# Machine-learning estimates for possibly hypothetical materials

We ran ML-r2SCAN on In3GdO6 (C2/c) and found that its bulk modulus K is 155 GPa.
We ran ML-r²SCAN+U on Sr2Cr2F10·H2O (Cmce) and found that its bulk modulus K is 69 GPa.
We ran ML-r2SCAN on Pt2W2Ti2C3 (P-3m1) and found that its bulk modulus K is 277 GPa.
When Si2PdGa2 (C2/m) is calculated with ML-r2SCAN, the bulk modulus K is 101 GPa.
When InK (R-3m) is calculated with ML-r2SCAN, the bulk modulus K is 9.5 GPa.
When Os6CoFeN8 (Pm-3m) is calculated with ML-r2SCAN, the bulk modulus K is 332 GPa.
When Au3Ir2Cu3Mn4 (Amm2) is calculated with ML-r2SCAN, the bulk modulus K is 156 GPa.
When Zr9C8Sb2 (P-6m2) is calculated with ML-r2SCAN, the bulk modulus K is 171 GPa.
We ran ML-r2SCAN on Co4ScCa2Ge3 (P-4m2) and found that its bulk modulus K is 83 GPa.
We ran ML-PBEsol on Ti2CrNaN4 (Imma) and found that its bulk modulus K is 217 GPa.
We ran ML-r²SCAN+rVV10 on K2N3 (Fddd) and found that its bulk modulus K is 25.3 GPa.
When PbSrF6 (R-3) is calculated with ML-r2SCAN, the bulk modulus K is 11.5 GPa.